# Values estimated by a neural network for known or invented materials (not calculations)

compound & space group & case & functional & remark & result \\
\hline
Ba4Ta2O9 & I4/mmm & - & ML-DFT-HSE06 & - & optical permittivity ε_opt 3.82 \\
CaPO3F (calcium phosphorofluoridate) & P21/c, No. 14 & - & ML-DFT-r2SCAN & - & hole effective mass 8.9 m0 \\
BaF2 (barium difluoride) & Fm-3m, No. 225 & S incorporated on the F sublattice (S_F) & ML-r2SCAN with HSE06 band edges & further charges may be stable & charge-state transition level (0/−) referenced to the VBM 4.75 eV \\
TiMnCoSi & F-43m, No. 216 & - & ML-DFT-HSE06 & - & optical permittivity ε_opt 21.4 \\
Co9Rh4Se3 & P6122 & (0001) surface & ML-DFT-r2SCAN & - & WF 4.64 eV \\
amorphous InTaO4 on top of SiGe & - & - & ML-r2SCAN with hybrid band edges & a learned potential made the glass; this method failed a lab check & CBO (InTaO4 relative to SiGe) 0.42 eV \\
BaSrTiTe3 & Cc, No. 9 & - & ML-r2SCAN+rVV10 & - & hole effective mass 7.0 m0 \\
Zr (0001)/baddeleyite-structured ZrO2 (−111) stack & - & - & ML-r2SCAN+rVV10 & this method failed a lab check & interfacial work of separation 2.34 J/m² \\